A neutral Cu vacancy in Al4Zn2Cu9 in Fdd2 (Cu-rich) was studied in ML-r2SCAN, where its defect formation energy equals 0.4 eV. Within ML-r2SCAN, a neutral O vacancy in bismuth scandium indium oxide (Bi2ScInO6) in R3, #146 (O-rich growth conditions) is found to have a defect formation energy of 4.2 eV. A neutral O vacancy in niobium molybdenum oxide (Nb7Mo2O9) in P4/mmm, #123 (O-rich growth conditions) was studied in ML-r2SCAN, where its defect formation energy equals 4.8 eV. A neutral Mg vacancy in MgK2O4 in I41/a (Mg-rich) was studied in ML-r2SCAN+U, where its defect formation energy equals 7.0 eV. A neutral Al vacancy in Ca5In4Al in P4/mmm (Al-rich) was studied in ML-r2SCAN, where its defect formation energy equals 0.6 eV. A neutral In vacancy in intermetallic CoIn2 in P-3m1, #164 (In-rich growth conditions) was studied in ML-r2SCAN, where its defect formation energy equals 1.0 eV. Within ML-r2SCAN, a neutral Si vacancy in La2Si2O7 in Fd-3m, #227 (Si-rich growth conditions) is found to have a defect formation energy of 11.8 eV. Within ML-r2SCAN, a neutral N vacancy in Hf4NbN4 in I4/m (N-rich) is found to have a defect formation energy of 3.8 eV. A neutral Pd vacancy in calcium palladium germanide (CaPd5Ge2) in P4/mmm, #123 (Pd-rich growth conditions) was studied in ML-r2SCAN, where its defect formation energy equals 0.9 eV. A neutral Ga vacancy in Na6SrGa16Co3 in P-6m2 (Ga-rich) was studied in ML-r2SCAN, where its defect formation energy equals 0.7 eV. A neutral Cu vacancy in copper aluminum oxide (Cu9Al8O8) in F-43m, #216 (Cu-rich growth conditions) was studied in ML-r2SCAN, where its defect formation energy equals 0.0 eV. Within ML-r2SCAN, a neutral O vacancy in Zn8MgAl3Nb4O24 in Pm-3m, #221 (O-rich growth conditions) is found to have a defect formation energy of -0.2 eV.